Machine-learning estimates, not calculations

zinc-blende InP in F-43m, Al on In's site next to P on In's site; ML-estimated HSE; binding energy of the complex (Al_In⁰ + P_In⁰ -> (Al_In–P_In)⁰, positive means attraction): 0.11 eV
cubic indium(III) oxide, Ag_In-C_i; ML-estimated HSE; binding energy of the complex (Ag_In⁻² + C_i⁺⁴ -> (Ag_In–C_i)⁺², positive means attraction): 4.28 eV
IGZO in P2/m, Vac_Ga-Fe_i, ordered alloy phase; ML-predicted HSE; binding energy of the complex (EF at the CBM, positive means attraction): 3.05 eV
hafnon (hafnium silicate), As_Si-F_O; ML-predicted HSE; binding energy of the complex (EF at the VBM, positive means attraction): -0.45 eV
quartz-type germania, W_Ge-F_i; ML-HSE; binding energy of the complex (W_Ge⁺² + F_i⁰ -> (W_Ge–F_i)⁺², positive means attraction): 0.34 eV
3C-gallium phosphide, Ta_Ga-Ta_Ga; surrogate HSE; binding energy of the complex (Ta_Ga⁺² + Ta_Ga⁺² -> (Ta_Ga–Ta_Ga)⁺⁴, positive means attraction): -1.42 eV
ordered Hf0.5Zr0.5O2 in Pc, B_Zr-Re_Hf, ordered alloy phase; estimated HSE; binding energy of the complex (B_Zr⁻¹ + Re_Hf⁺¹ -> (B_Zr–Re_Hf)⁰, positive means attraction): 0.54 eV
diamond-cubic Ge in Fd-3m, In on Ge's site next to interstitial K; surrogate HSE; binding energy of the complex (In_Ge⁻¹ + K_i⁺¹ -> (In_Ge–K_i)⁰, positive means attraction): 0.43 eV
4H-silicon carbide, Bi_C-Na_Si; surrogate HSE; binding energy of the complex (neutral pair from neutral constituents, positive means attraction): 4.51 eV
cubic yttria in Ia-3, P_O-Cu_i; ML-estimated HSE; binding energy of the complex (P_O⁺⁵ + Cu_i⁺¹ -> (P_O–Cu_i)⁺⁶, positive means attraction): -0.46 eV
wurtzite gallium nitride, Co_i-H_i; ML-estimated HSE; binding energy of the complex (Co_i⁺¹ + H_i⁻¹ -> (Co_i–H_i)⁰, positive means attraction): 1.14 eV
monoclinic ZrO2 in P21/c, Mn on Zr's site next to Si on Zr's site; estimated HSE; binding energy of the complex (Mn_Zr⁰ + Si_Zr⁰ -> (Mn_Zr–Si_Zr)⁰, positive means attraction): 0.32 eV
monoclinic HfO2 in P21/c, C on O's site next to Li on Hf's site; ML-estimated HSE; binding energy of the complex (C_O⁺⁶ + Li_Hf⁻³ -> (C_O–Li_Hf)⁺³, positive means attraction): 5.28 eV
CuAu-I ordered In0.5Ga0.5As, arsenic-site bromine paired with interstitial chlorine, long-range-ordered alloy; ML-estimated HSE; binding energy of the complex (neutral pair from neutral constituents, positive means attraction): 1.23 eV
α-aluminum oxide in R-3c, Ge_Al-Si_O; ML-predicted HSE; binding energy of the complex (EF at the VBM, positive means attraction): -2.48 eV
2H-molybdenum disulphide, Zr_Mo-N_i; estimated HSE; binding energy of the complex (Zr_Mo⁻² + N_i⁺¹ + h⁺ -> (Zr_Mo–N_i)⁰, positive means attraction): 1.36 eV